formula, theory, remark, Schottky barrier height for electrons [eV]
CuS₂(100) deposited on Si(111), ML-r2SCAN+rVV10 with HSE06 band edges, this method failed a lab check, 0.5
Pt(100) deposited on In₆S₇(100), ML-r2SCAN+rVV10 with HSE06 band edges, this method failed a lab check, 0.3
Nb₂GaC(101̄0) deposited on Tl₂PtCl₆(111), ML-r2SCAN+rVV10 with HSE06 band edges, this method failed a lab check, 0.3
Sb(0001) deposited on Zr₃GeO₈(103), ML-r2SCAN+rVV10 with HSE06 band edges, this method failed a lab check, 2.2
α-W(110) deposited on Li₂AgSb(110), ML-r2SCAN+rVV10 with HSE06 band edges, this method failed a lab check, 0.6
P4/mmm MnPt(110) on I-42d AgGaTe2(110), ML-r2SCAN+rVV10 with HSE06 band edges, this method failed a lab check, 0.3
Fd-3m LaRu2(100) on Pa-3 MgTe2(100), ML-r2SCAN+rVV10 with HSE06 band edges, this method failed a lab check, 0.7
ZrAl₃(001) deposited on CaO(100), ML-r2SCAN+rVV10 with HSE06 band edges, this method failed a lab check, 1.3